Machine-learning estimates, not calculations

Calculations on PtGe2 (101) on a BiOI (001) substrate with ML-r²SCAN+rVV10 (remark: this method failed a lab check: work of separation) yield a work of separation of 0.38 J/m².
With ML-r²SCAN+rVV10, we obtain for Nb3Au (110) on a WB (001) substrate a work of separation of 4.81 J/m².